Estimates, from a fitted model

# ML-estimated melting point [K]; ML-estimated indentation hardness [GPa]; ML-estimated formation enthalpy [eV/atom]; ML-estimated modulus of rigidity [gigapascals]
RbBi 823, 0.63, -0.44, 7.0
Fm-3m Al2GeMo 1505, 6.1, -0.25, 65
Cs3Bi2H2I11 633, 0.60, -0.8, 5.7
palladium triphosphide (PdP3) 1153, 9, -0.33, 57
Tm3Sc7Se13S2 1720, 3.1, -2.0, 34
CeRb3Br6 942, 0.59, -2.1, 6.5
Ga2Cu5 1001, 5.7, -0.13, 50
Pt2O7 841, 8, -0.24, 43
TaAl2 1994, 7.3, -0.27, 90
Si(Mg2S3)2 1525, 3.5, -1.5, 31
Na2Mn2Te3 1071, 1.0, -0.77, 11
SrLa2 1062, 0.66, -0.01, 11
P4/mbm Lu26Co8In9 1266, 4.6, -0.44, 36